Surrogate-model predictions

P63/m Nb3Te4(10-10) on C2/c LuNbO4(010)
functional: ML-estimated r2SCAN+rVV10
remark: this method failed a lab check: work of separation
separation work: 0.84 J/m²

nickel disilicide (111) [Fm-3m] on top of ceria(111) [Fm-3m]
functional: ML-estimated r2SCAN+rVV10
remark: this method failed a lab check: work of separation
separation work: 2.73 J/m²